Within ML-r2SCAN+rVV10 with HSE06 band edges, the germanium self-interstitial in GeSe2 (germanium(IV) selenide) (space group P21/c) (remark: further charges may be stable) is found to have an ε(0/1-) − Ev of 1.9 eV.
Within an ML model of a dielectric-dependent hybrid+SOC, the La0.5Y0.5Al0.75Sc0.25O3/NaNbO3 interface on NaTaO3(001) (remark: this method failed a lab check) is found to have a CBO (NaNbO3 − La0.5Y0.5Al0.75Sc0.25O3) of -3.4 eV.
Within ML-r2SCAN, Cr3Mn2Ge4 (space group Pnma) is found to have a formation energy from the elements of -0.1 eV per atom.
Th3Re12Si9Tc (space group P2/m) was studied in ML-r2SCAN, where its incompressibility equals 232 GPa.
Within ML-DD-RSH-CAM, a vacant fluorine site in Au2ZnF8 (space group P21/c) (remark: further charges may be stable) is found to have an ε(0/1-) − Ev of 6.3 eV.
Within ML-r2SCAN with HSE06 band edges, arsenic substituting for oxygen in ordered Sn0.5Ge0.5O2 (space group I41md) (remark: further charges may be stable) is found to have an ε(0/1-) − Ev of 2.7 eV.
The (10-1) surface plane of Fe6As4O15 (space group P-1) (from the bulk band edges) was studied in ML-HSE06, where its VBM depth below vacuum equals 5.9 eV.
Within ML-r2SCAN+rVV10 with HSE06 band edges, the Ti2CCl2/1L-ZrS3 junction (remark: this method failed a lab check) is found to have an n-type Schottky barrier height of 0.2 eV.